Machine-learning estimates for materials that may not exist.

Calculations on the rock salt-structured LiCl (001)–Zr (0001) interface with ML-r2SCAN+rVV10 with HSE06 band edges yield an electron barrier of 2.8 eV. With ML-r2SCAN+rVV10 with HSE06 band edges, we obtain for the X2 oxyorthosilicate-structured Y₂SiO₅ (1̄11)–TiAl (101) interface an electron barrier of 2.2 eV.